Machine-learning estimates (not calculations).

Within ML-HSE06, BaAg2PdV2O8 (P-3) is found to have an estimated minimum direct band gap of 3.36 eV.
Within ML-HSE06, CsBrF6 (cesium hexafluorobromate) (#166) is found to have an estimated minimum direct band gap of 5.19 eV.
FrTl4Br5 (#166) was studied in ML-r2SCAN+rVV10, where its estimated minimum direct band gap equals 2.99 eV.
Within ML-HSE06, Ac2Be2O5 (C2/c) is found to have an estimated minimum direct band gap of 5.92 eV.
Within ML-HSE06, MgLa14TiO24 (#2) is found to have an estimated minimum direct band gap of 4.79 eV.
Within ML-r2SCAN, C9H10Br3NO (#2) is found to have an estimated minimum direct band gap of 3.28 eV.
Within ML-HSE06, Ag10Mo3O14 (P2) is found to have an estimated minimum direct band gap of 2.18 eV.
Within ML-r2SCAN, CaSe4O8 (#2) is found to have an estimated minimum direct band gap of 3.32 eV.